Predictions of a model fitted to DFT for materials that may not exist (not first-principles results):

When LuOPZn (space group #166) (T = 300 K) is calculated with ML-r2SCAN, the phonon thermal conductivity of the isotopically pure crystal is 7 W m-1 K-1.
We ran ML-r2SCAN on HfSeO5 (space group C2/c) (at 300 K) and found that its phonon thermal conductivity of the isotopically pure crystal is 5 W m-1 K-1.
When Sr3Ca3Al2Bi2O12 (space group P1) is calculated with ML-r2SCAN, the Tr(κ<sub>L</sub>)/3 of the isotopically pure material at 300 K (BTE, r2SCAN functional) is 1.6 W m-1 K-1.
When AlPSnSr<sub>2</sub> (space group #11) is calculated with ML-r2SCAN, the Tr(κ<sub>L</sub>)/3 of the isotopically pure material at 300 K (BTE, r2SCAN functional) is 2.2 W m-1 K-1.
When Cu<sub>2</sub>Fe<sub>3</sub>GeO<sub>9</sub>Sr<sub>3</sub> (space group #15) (T = 300 K) is calculated with ML-r2SCAN+U, the phonon thermal conductivity of the isotopically pure crystal is 1.9 W m-1 K-1.
When O<sub>7</sub>Ti<sub>2</sub>W (space group #12) is calculated with ML-r2SCAN, the Tr(κ<sub>L</sub>)/3 of the isotopically pure material at 300 K (BTE, r2SCAN functional) is 5 W m-1 K-1.
When H<sub>19</sub>C<sub>15</sub>N<sub>7</sub>O<sub>3</sub> (space group #86) (T = 300 K) is calculated with ML-r2SCAN, the phonon thermal conductivity of the isotopically pure crystal is 1.5 W m-1 K-1.
When ZrSnS3 (space group Pnma) (at 300 K) is calculated with ML-r2SCAN+rVV10, the phonon thermal conductivity of the isotopically pure crystal is 2.1 W m-1 K-1.
We ran ML-r2SCAN on O<sub>5</sub>PTa (space group #33) (T = 300 K) and found that its phonon thermal conductivity of the isotopically pure crystal is 2.5 W m-1 K-1.
When BaO<sub>6</sub>SbYZn (space group #15) (T = 300 K) is calculated with ML-r2SCAN, the phonon thermal conductivity of the isotopically pure crystal is 2.6 W m-1 K-1.
We ran ML-r2SCAN on Rb6OSe2 (space group P-3m1) (at 300 K) and found that its phonon thermal conductivity of the isotopically pure crystal is 0.7 W m-1 K-1.
We ran ML-r2SCAN on BaHf<sub>2</sub>O<sub>10</sub>SrTi<sub>2</sub> (space group #2) (T = 300 K) and found that its phonon thermal conductivity of the isotopically pure crystal is 2.6 W m-1 K-1.